Estimated by a model fitted to DFT

compound & functional & work of separation [J/m²] \\
\hline
Fm3̄m CaS(100) on top of P4/nmm BaZrN₂(001) & ML-predicted r2SCAN+rVV10 & 1.12 \\